Machine-learning estimates, not calculations

| Crystal | Functional | Remark | Work of separation [J/m²] |
|---|---|---|---|
| TiGa3(001)/niobium-germanium(111) junction | ML-estimated r2SCAN+rVV10 | - | 3.2 |
| lanthanum aluminate (10−14) (rhombohedral perovskite type)/cerium(111) interface | ML-estimated r2SCAN+rVV10 | this method failed a lab check: a work of adhesion's change between two substrates | 1.9 |
| yttrium sesquicarbide (100)/TaIr3(100) junction | ML-estimated r2SCAN+rVV10 | - | 3.4 |
| Ti2GaN(0001)/LuRh2(100) junction | ML-estimated r2SCAN+rVV10 | - | 4.6 |
| YPt2(100)/silicon ditelluride (0001) junction | ML-estimated r2SCAN+rVV10 | - | 2.1 |
| I4/mcm W2B(001) on P63/mmc Pt2Si3(10-10) | ML-estimated r2SCAN+rVV10 | - | 4.1 |
| I41/amd Sn(101) on Pm-3m Pd3Sn(110) | ML-estimated r2SCAN+rVV10 | - | 2.9 |
| TbMg(110)/HfIr3(111) junction | ML-estimated r2SCAN+rVV10 | - | 3.6 |